In place of calculations or measurements, all entries below give a machine-learned model's estimate of what the named method would yield. Some random noise has been added.

For SiGe, ordered as zinc blende (the real alloy is random) with the Li-on-Si substitution sitting right next to the In_Si substitutional defect (remark: all defects neutral), the pair binding energy at the ML-estimated HSE06 level of theory is 0.5 eV.
Result for a substitutional Se atom in the first coordination shell of Ge occupying one Si site in silicon (remark: all defects neutral), ML-estimated HSE06 level, binding energy: 0.3 eV.
Turning to the nearest-neighbour pair of a single Co atom replacing Ge and Ca at a site normally held by Ge in SiGe (F-43m), the ML-estimated HSE06 defect binding energy (pair and separate parts all uncharged, positive means bound) amounts to 0.8 eV.
Entry for the dopant-decorated vacancy As2V in Si (Fd-3m) with the Ru_i defect attached: ML-estimated HSE06 trap binding energy (last interstitial only, all species neutral, positive if trapped) = 3.2 eV.
Note on the SV complex in Si (Fd-3m) with the Au interstitial attached: capture energy (drop in energy on adding one neutral interstitial to the neutral cluster) with ML-estimated HSE06 is 5.1 eV.
ML-estimated HSE06 puts the pair binding strength (energy by which the neutral pair lies below its separate neutral constituents) for the first-neighbour pair formed by an interstitial Hf atom and one Ag atom in an interstitial position in Si (Fd-3m) at 0.99 eV.
Within ML-estimated HSE06, the total neutral-cluster binding energy for the vacancy-dopant cluster Al3ZnV in silicon comes to 5.1 eV.
The predicted interstitial binding energy (relative to the existing neutral cluster and a distant neutral interstitial, positive if bound) for an interstitial Mn atom held at a cluster of three Ga substituted next to a vacancy in Ge, using ML-estimated HSE06, is 2.65 eV.
Result for the nearest-neighbour pair of the Cd-on-Ge substitution and Co occupying one Si site in SiGe, ordered as zinc blende (the real alloy is random), ML-estimated HSE06 level, neutral binding energy (referenced to the two isolated neutral defects, positive if pairing is favoured): 0.56 eV.
Going by ML-estimated HSE06, the binding energy (separated minus paired, all defects neutral) for C on the Ge sublattice immediately neighbouring one Mo atom in place of a host Ge atom in germanium should be 1.3 eV.
With exchange and correlation described by ML-estimated HSE06, the pair stabilization energy (energy saved by combining two neutral defects into a neutral complex) for In on the Si sublattice immediately neighbouring the N_i defect in Si (Fd-3m) is 0.9 eV.
Q: What is the ML-estimated HSE06 binding energy of the added interstitial for an extra Na atom between lattice sites trapped by a vacancy whose nearest neighbours include three C in germanium (remark: all defects neutral)? A: about 3.8 eV.
Evaluating the vacancy-dopant cluster binding energy (amount by which the neutral cluster lies below all its isolated neutral parts) for a vacant site bordered by two Mg and one Be in substitutional positions in silicon with ML-estimated HSE06 gives 5.4 eV.
Based on ML-estimated HSE06, the interstitial trapping energy for the Nb_i defect held at a single Ga3V defect in silicon (remark: all defects neutral) is estimated at 2.2 eV.
